Machine-learning estimates, not calculations

Task: estimate the ML-estimated r²SCAN+rVV10 result for Fd-3m NdMg2(110) on P6222 CrSi2(10-10) (remark: this method failed a lab check: work of separation).
Answer: work of separation per unit area 3.1 J m-2

Task: estimate the ML-estimated r²SCAN+rVV10 result for a film of P6/mmm ScB₂(0001) on Imm2 Cu₂SnTe₃(010).
Answer: work of separation per unit area 2.1 J m-2

Q: What does ML-estimated r²SCAN+rVV10 give for Pm-3n Nb3Te(110) on I4/mcm Nb5Ge3(110)?
A: The work of separation per unit area is 4.8 J m-2.

Q: What does ML-estimated r²SCAN+rVV10 give for a film of P4₁2₁2 TeO₂(101) on Fm3̄m BaSe(100)?
A: The work of separation per unit area is 0.7 J m-2.

Q: What does ML-estimated r²SCAN+rVV10 give for a film of Fm3̄m InTe(100) on I4̄2m V₃S(110)?
A: The work of separation per unit area is 1.7 J m-2.

Task: estimate the ML-estimated r²SCAN+rVV10 result for a film of Pnma Ni₃B(010) on Fm3̄m Ni(110).
Answer: work of separation per unit area 4.6 J m-2

Task: estimate the ML-estimated r²SCAN+rVV10 result for a film of Fd3̄m NdPt₂(110) on Pnma CaTiO₃(010) (remark: this method failed a lab check: work of separation).
Answer: work of separation per unit area 2.2 J m-2

Q: What does ML-estimated r²SCAN+rVV10 give for a film of C2 Ni₅Ge₃(100) on P4₂/mnm IrO₂(100)?
A: The work of separation per unit area is 2.8 J m-2.

Task: estimate the ML-estimated r²SCAN+rVV10 result for a film of P6₃mc GaN(0001)B on R3̄m CsICl₂(011̄2).
Answer: work of separation per unit area 0.8 J m-2

Q: What does ML-estimated r²SCAN+rVV10 give for the La(001)–Ti-terminated Ti₃AlC₂(0001) (312 MAX structure) interface (remark: this method has passed no lab check, and failed one on pairs that react)?
A: The interface separation energy is 2.4 J m-2.

Q: What does ML-estimated r²SCAN+rVV10 give for P6/mmm HfB2(11-20) on R-3m Ba2NF(0001) (remark: this method failed a lab check: work of separation)?
A: The work of separation per unit area is 1.3 J m-2.

Task: estimate the ML-estimated r²SCAN+rVV10 result for a film of P2₁/c Co₂Al₉(001) on Pm3̄m PbTiO₃(100) (remark: this method failed a lab check: work of separation).
Answer: work of separation per unit area 2.3 J m-2